Ca3Mg3O12Te2 [Ia-3d, cubic], calcium vacancy (V_{Ca}), at the allowed chemical potentials that minimize its formation energy by ML-r²SCAN with HSE06 band edges (remark: further charges may be stable) => formation energy in the +1 charge state with the Fermi level at the valence band maximum 3.92 eV
beta-iron disilicide, phosphorus-on-silicon substitution (P_{Si}), at the allowed chemical potentials that minimize its formation energy by ML-r²SCAN with HSE06 band edges (remark: further charges may be stable) => formation energy in the +1 charge state with the Fermi level at the valence band maximum -0.22 eV
alpha-bismuth tetratitanate, bromine-on-oxygen substitution (Br_{O}), at the allowed chemical potentials that minimize its formation energy by ML-r²SCAN with HSE06 band edges (remark: further charges may be stable) => formation energy in the +1 charge state with the Fermi level at the valence band maximum -0.33 eV
GeS2Sr [R-3m, rhombohedral], hydrogen interstitial defect (H_{i}), at the allowed chemical potentials that minimize its formation energy by ML-r²SCAN+rVV10 with HSE06 band edges (remark: further charges may be stable) => formation energy in the +1 charge state with the Fermi level at the valence band maximum 0.45 eV
Nb2Pd3Se8 [Pbam], W on Nb's site, in the growth that favours it most by ML-r²SCAN with HSE06 band edges (remark: further charges may be stable) => formation energy in the +1 charge state with the Fermi level at the valence band maximum -0.29 eV
AgInSeTe [Cc, monoclinic], strontium-on-silver substitution (Sr_{Ag}), at the allowed chemical potentials that minimize its formation energy by ML-r²SCAN+rVV10 with HSE06 band edges (remark: further charges may be stable) => formation energy in the +1 charge state with the Fermi level at the valence band maximum 0.91 eV
Al3(CO6)(NO3) [P63], S on O's site, in the growth that favours it most by ML-r²SCAN with HSE06 band edges (remark: further charges may be stable) => formation energy in the +1 charge state with the Fermi level at the valence band maximum 1.06 eV
BaSiO3 (barium metasilicate) [C2/c, monoclinic], chlorine-on-oxygen substitution (Cl_{O}), at the allowed chemical potentials that minimize its formation energy by ML-r²SCAN with HSE06 band edges (remark: further charges may be stable) => formation energy in the +1 charge state with the Fermi level at the valence band maximum -1.72 eV
MgCN2 (magnesium carbodiimide) [Pnnm, orthorhombic], carbon vacancy (V_{C}), at the allowed chemical potentials that minimize its formation energy by ML-r²SCAN with HSE06 band edges (remark: further charges may be stable) => formation energy in the +1 charge state with the Fermi level at the valence band maximum 1.87 eV
Co2MoO7Te [P2_1, monoclinic], antisite molybdenum on the tellurium sublattice (Mo_{Te}), at the allowed chemical potentials that minimize its formation energy by ML-r²SCAN with HSE06 band edges (remark: further charges may be stable) => formation energy in the +1 charge state with the Fermi level at the valence band maximum 0.01 eV
CeHf3O8 [P-1, triclinic], calcium-on-cerium substitution (Ca_{Ce}), at the allowed chemical potentials that minimize its formation energy by ML-r²SCAN with HSE06 band edges (remark: further charges may be stable) => formation energy in the +1 charge state with the Fermi level at the valence band maximum 2.41 eV
Cs2NaC6N9 [P63/m], N on Cs's site, in the growth that favours it most by ML-r²SCAN with HSE06 band edges (remark: further charges may be stable) => formation energy in the +1 charge state with the Fermi level at the valence band maximum 2.15 eV